interface between Cr$_3$Si and diamond (100) by ML-r2SCAN with HSE06 band edges (remark: this method failed a lab check) => n-type SBH 3.93 eV